Neither calculated nor measured, every value below is a machine-learned model's estimate of what the named method would find. Some random noise has been added.

In the case of a defect pair in SiGe with Na occupying one Ge site next to the Na_i defect (remark: all defects neutral), the pairwise binding energy from ML-predicted HSE06 is 1.8 eV.
Density functional theory with ML-predicted HSE06 puts the defect-pair binding energy (all species neutral, positive for attraction) for one Sc atom in place of a host Si atom in the first coordination shell of an extra Na atom between lattice sites in silicon at about 1.6 eV.
For the stepwise interstitial binding energy of a single Ti interstitial added to a single Bi4V defect in Si (remark: all defects neutral), ML-predicted HSE06 yields 0.79 eV.
The value we adopt for the ML-predicted HSE06 binding energy of the added interstitial of one Cr atom in an interstitial position held at a monovacancy with four Zn substituted in its first shell in Ge (remark: all defects neutral) is 1.6 eV.
Result for a complex of the S_Ge substitutional defect and a single vanadium atom replacing Ge at nearest-neighbour separation in SiGe, ML-predicted HSE06 level, pair binding energy (energy of the isolated neutral defects minus that of the neutral pair): 0.9 eV.
In the ML-predicted HSE06 description of the Mn_i defect attached to a vacant site bordered by four P in substitutional positions in Si (Fd-3m) (remark: all defects neutral), the incremental interstitial binding energy is about 2.69 eV.
For the dopant-decorated vacancy As3ZnV in Ge (Fd-3m), ML-predicted HSE06 gives the vacancy-dopant cluster binding energy (amount by which the neutral cluster lies below all its isolated neutral parts) as 5.8 eV.
For the S_Ge substitutional defect adjacent to one Br atom in place of a host Si atom in SiGe, ordered as zinc blende (the real alloy is random), we find the ML-predicted HSE06 binding energy (energy released when two neutral defects form a neutral pair) to be 2.5 eV.
For the defect-pair binding energy of the nearest-neighbour configuration of an extra Zr atom between lattice sites and Ca substituting for Ge in SiGe, ordered as zinc blende (the real alloy is random) (remark: all defects neutral), ML-predicted HSE06 yields about 2.75 eV.
For the stepwise interstitial binding energy for the dopant-decorated vacancy BeV in Si after capturing the Li interstitial (remark: all defects neutral), the ML-predicted HSE06 value is 1.9 eV.
If you need the pair binding energy (energy of the isolated neutral defects minus that of the neutral pair) for a pair of adjacent defects in germanium comprising vanadium at an interstitial site and the S_i defect, ML-predicted HSE06 gives 1.3 eV.
Within ML-predicted HSE06, the defect-pair binding energy for Ru occupying one Ge site and H occupying one Ge site on neighbouring sites in SiGe (remark: all defects neutral) comes to about 0.83 eV.
